orthorhombic Zn5Sn7 (space group No. 25) was studied in ML-DFT-r2SCAN, where its stiffness matrix element C13 equals 45 GPa. orthorhombic Ni2CoPO6 (space group No. 33) was studied in ML-r2SCAN+U, where its atomic volume equals 10.13 Å³ per atom. Within ML-r2SCAN+SOC, monoclinic FeCo2Ag3O6 (space group No. 14) is found to have a hole-band spin splitting of 0.00 meV. Within ML-r2SCAN+rVV10, Fm-3m NaCl(100) on Cmme Pb2OClF(001) is found to have a shortest interatomic distance across the interface of 2.39 Å. rhombohedral Mg6Zn7 (space group No. 166) was studied in ML-DFT-r2SCAN, where its interconnect figure of merit ρλ equals 13.0 ×10⁻¹⁶ Ω m². CeCoF6 (space group Fm-3m) was studied in ML-r2SCAN+U, where its m*_DOS (electrons) equals 45 mₑ. triclinic C28H32Cl2MnN8O2 (space group No. 2) was studied in ML-r2SCAN+rVV10, where its separation of the two highest valence bands in the VBM spin channel equals 0.255 eV. monoclinic Mn2Nb6Al8W (space group No. 15) was studied in ML-DFT-r2SCAN, where its interconnect figure of merit ρλ equals 30.8 ×10⁻¹⁶ Ω m². Within ML-HSE06, of the electrons alone, at long wavelengths, rhombohedral Li3AcTi2Nb2O12 (space group No. 146) is found to have a Δn of 0.042. Within ML-r2SCAN shifted to the HSE06 gap, monoclinic CsH2PO4 (cesium dihydrogen phosphate) (space group No. 14) is found to have an Abbe no. of 82. Sc4RuCu3 (space group P4/mmm) was studied in ML-DFT-r2SCAN, where its interband contribution to ε2 at 1 eV equals 15.7. Within ML-r2SCAN+U, monoclinic AsO2 (arsenic dioxide) (space group No. 15) is found to have a vibrational free energy at 50 K of 75.3 meV per atom.